ML estimates for possibly hypothetical materials:

Within ML-r2SCAN with HSE06's shift, amorphous B31Ta16Se22Te31 (remark: a learned potential made the glass; this method failed a lab check) is found to have an estimated Tauc-plot optical bandgap of 1.52 eV.

Cl_O in BaGa2Si2O8 in C2/c was studied in ML-r2SCAN with HSE06 band edges (remark: further charges may be stable), where its (0/+1) donor level above the valence band equals 4.38 eV.

Ca vacancy (V_Ca) diffusion in calcium dioxide in Cmce (ion charge: 2, path: the easiest) was studied in ML-r2SCAN on a learned potential's paths, where its migration energy barrier equals 1.32 eV.

Ir(001) on a KMgF3(110) substrate was studied in ML-r2SCAN+rVV10 (remark: this method failed a lab check), where its work of separation (WoS) equals 0.69 J/m2.